Machine-learning estimates, not calculations

hexagonal TaSi2(0001)/cubic Rb2Se(111) / ML-predicted r²SCAN+rVV10 (remark: this method failed a lab check: work of separation) / interface separation energy: 0.47 J/m^2
Pnma SrNbO3(010) on C2/m Ni3Sn4(100) / ML-predicted r²SCAN+rVV10 / interface separation energy: 2.1 J/m^2
orthorhombic Rb2ZnCl4(001)/orthorhombic BaCl2(100) / ML-predicted r²SCAN+rVV10 / interface separation energy: 0.33 J/m^2
hexagonal Nd(0001)/C15 YPt2(110) / ML-predicted r²SCAN+rVV10 / interface separation energy: 3.05 J/m^2
tetragonal Bi2O2Te(112)/benitoite-type BaTiSi3O9(0001) / ML-predicted r²SCAN+rVV10 / interface separation energy: 0.97 J/m^2
Ru(0001)/PtSi(210) (MnP structure) / ML-predicted r²SCAN+rVV10 (remark: this method has passed no lab check, and failed one on pairs that react) / work of interfacial separation per unit area: 3.34 J/m^2
tetragonal MnIr(101)/bcc Nb(100) / ML-predicted r²SCAN+rVV10 / interface separation energy: 4.24 J/m^2
cubic Mo3Si(110)/cubic ZnFe2O4(110) / ML-predicted r²SCAN+rVV10 (remark: this method failed a lab check: work of separation) / interface separation energy: 2.91 J/m^2
cubic PrB6(111)/hexagonal Cr2AlC(0001) / ML-predicted r²SCAN+rVV10 / interface separation energy: 4.22 J/m^2
ε-Cu15Si4(100)/cubic BaTe(100) / ML-predicted r²SCAN+rVV10 (remark: this method failed a lab check: work of separation) / interface separation energy: 1.04 J/m^2
P-3m1 Ta2C(0001) on Pbcn W2C(010) / ML-predicted r²SCAN+rVV10 / interface separation energy: 5.68 J/m^2
hexagonal Zr(10-11)/orthorhombic BaTiO3(100) / ML-predicted r²SCAN+rVV10 (remark: this method failed a lab check: work of separation) / interface separation energy: 2.92 J/m^2
orthorhombic Cu3Ge(100)/cubic Co2MnSi(111) / ML-predicted r²SCAN+rVV10 / interface separation energy: 3.28 J/m^2
C2/m Pt3Si(110) on Cmcm ZrSi(001) / ML-predicted r²SCAN+rVV10 / interface separation energy: 3.83 J/m^2
tetragonal Ir3Si(001)/C15 NdPt2(100) / ML-predicted r²SCAN+rVV10 / interface separation energy: 4.33 J/m^2
orthorhombic ScSi(010)/tetragonal TiH2(101) / ML-predicted r²SCAN+rVV10 / interface separation energy: 1.68 J/m^2
hexagonal YCuO2(10-10)/tetragonal Bi2O2Te(101) / ML-predicted r²SCAN+rVV10 / interface separation energy: 0.63 J/m^2
I4/mcm Zr2Si(211) on Im-3m Nb(110) / ML-predicted r²SCAN+rVV10 / interface separation energy: 4.13 J/m^2
Pna21 BeSiN2(010) on P-3m1 AgScSe2(10-12) / ML-predicted r²SCAN+rVV10 / interface separation energy: 0.86 J/m^2
rutile RuO2(110)/cubic BaTe(100) / ML-predicted r²SCAN+rVV10 (remark: this method failed a lab check: work of separation) / interface separation energy: 1.19 J/m^2
hexagonal FeSn(0001)/fcc Th(111) / ML-predicted r²SCAN+rVV10 / interface separation energy: 2.96 J/m^2
CsCl-type PrCd(110)/zircon-type HfSiO4(101) / ML-predicted r²SCAN+rVV10 (remark: this method failed a lab check: work of separation) / interface separation energy: 1.68 J/m^2
β′-TaRu(101)/hexagonal Pd2Si(10-10) / ML-predicted r²SCAN+rVV10 / interface separation energy: 3.88 J/m^2
cubic LuS(100)/cubic ScAl3(110) / ML-predicted r²SCAN+rVV10 / interface separation energy: 1.31 J/m^2